Machine-learning estimates, not calculations

formula  case  method  pair binding energy (C_N(+1) + Ca_Si(+1) → C_N–Ca_Si(+2)) [eV]
orthorhombic Si2N2O  C_N-Ca_Si complex  surrogate HSE06  2.2